Surrogate-model predictions for materials that may not exist (not first-principles results)

We ran ML-r2SCAN on the Y-Mg-Zn-Ag compound Y₂Mg₂Zn₄Ag (P-62m, No. 189) and found that its hydrostatic bulk modulus is 67 GPa.
When copper lead gallium telluride (Cu₄Pb₂GaTe) (P2/m, No. 10) is calculated with ML-r2SCAN, the hydrostatic bulk modulus is 58 GPa.
When Sr3Ag2Sn2P4 (P-3m1) is calculated with ML-r2SCAN+rVV10, the hydrostatic bulk modulus is 45 GPa.
When bismuth telluride (Bi₃Te₄) (Fd-3m, No. 227) is calculated with ML-r2SCAN, the hydrostatic bulk modulus is 41 GPa.
When CaGe₂SnS₄ (Imma, No. 74) is calculated with ML-r2SCAN+rVV10, the hydrostatic bulk modulus is 62 GPa.
When the Sc-Ta-Pt-Sn compound ScTaPt₂Sn₂ (Pmn2₁, No. 31) is calculated with ML-r2SCAN, the hydrostatic bulk modulus is 145 GPa.
We ran ML-r2SCAN on MgFe₇Ge₃Ru₈Pb (R-3m, No. 166) and found that its hydrostatic bulk modulus is 188 GPa.
When the Pu-Pd-Au compound PuPd₅Au₂ (I4/mmm, No. 139) is calculated with ML-r2SCAN, the hydrostatic bulk modulus is 151 GPa.
We ran ML-r2SCAN on the Mg-Zr-Bi-Pt compound Mg₃ZrBi₂Pt₁₈ (P-62m, No. 189) and found that its hydrostatic bulk modulus is 200 GPa.
We ran ML-r2SCAN on lanthanum gold silicide (La₄AuSi₃) (Pmm2, No. 25) and found that its hydrostatic bulk modulus is 64 GPa.
We ran ML-r2SCAN+rVV10 on BaNd3TiSb5 (I4/mmm) and found that its hydrostatic bulk modulus is 56 GPa.
When Zn₃Er₆Y₂Si₈B₂ (Pmmm, No. 47) is calculated with ML-r2SCAN, the hydrostatic bulk modulus is 98 GPa.
We ran ML-r2SCAN+rVV10 on LaAs3S6 (P21/m) and found that its hydrostatic bulk modulus is 28 GPa.
We ran ML-r2SCAN on strontium tantalum oxide (Sr₄Ta₂O₉) (P-3c1, No. 165) and found that its hydrostatic bulk modulus is 102 GPa.
We ran ML-r2SCAN on strontium calcium gallium oxide (SrCaGa₂O₅) (P2₁/c, No. 14) and found that its hydrostatic bulk modulus is 87 GPa.
When Cu5(AsO4)3(O2) (C2/m) is calculated with ML-r2SCAN, the hydrostatic bulk modulus is 60 GPa.
We ran ML-r2SCAN on the Ca-Pd-Zn compound Ca₃Pd₇Zn₂ (R-3m, No. 166) and found that its hydrostatic bulk modulus is 105 GPa.
When tin cobalt silicide (SnCoSi₂) (Cmcm, No. 63) is calculated with ML-r2SCAN, the hydrostatic bulk modulus is 125 GPa.
When LiMnSO₅H (P2₁/c, No. 14) is calculated with ML-r2SCAN+U, the hydrostatic bulk modulus is 55 GPa.
When the Sc-Zr-W compound ScZrW₄ (F-43m, No. 216) is calculated with ML-r2SCAN, the hydrostatic bulk modulus is 210 GPa.
We ran ML-r2SCAN on orthorhombic Mo₃In₂O₁₂ and found that its hydrostatic bulk modulus is 27 GPa.
When the Mg-Pd-Rh-Ga compound MgPdRhGa (F-43m, No. 216) is calculated with ML-r2SCAN, the hydrostatic bulk modulus is 155 GPa.
We ran ML-r2SCAN+rVV10 on C8H16Cu4Te4S4 (P4/n) and found that its hydrostatic bulk modulus is 22 GPa.
When the Hf-Co-Ni compound Hf₂Co₃Ni₄ (Pnma, No. 62) is calculated with ML-r2SCAN, the hydrostatic bulk modulus is 196 GPa.
When cobalt boride (Co₂B) (Fddd, No. 70) is calculated with ML-r2SCAN, the hydrostatic bulk modulus is 266 GPa.
We ran ML-r2SCAN on the Ta-Rh compound TaRh₂ (Cmmm, No. 65) and found that its hydrostatic bulk modulus is 270 GPa.
We ran ML-r2SCAN on tantalum zinc silicide (Ta₄ZnSi) (I422, No. 97) and found that its hydrostatic bulk modulus is 216 GPa.
We ran ML-r2SCAN on the Ag-Th-Ga compound AgTh₂Ga₅ (P6₃/mmc, No. 194) and found that its hydrostatic bulk modulus is 92 GPa.
We ran ML-r2SCAN on the Ta-Ag compound Ta₂Ag (Fmmm, No. 69) and found that its hydrostatic bulk modulus is 173 GPa.
When titanium sulfide (Ti₃S₄) (C2/m, No. 12) is calculated with ML-r2SCAN, the hydrostatic bulk modulus is 88 GPa.
When the Hf-Fe-Al compound Hf₃Fe₇Al₂ (R-3m, No. 166) is calculated with ML-r2SCAN, the hydrostatic bulk modulus is 143 GPa.
When scandium germanide (Sc₃Ge₄) (P6₃/m, No. 176) is calculated with ML-r2SCAN, the hydrostatic bulk modulus is 84 GPa.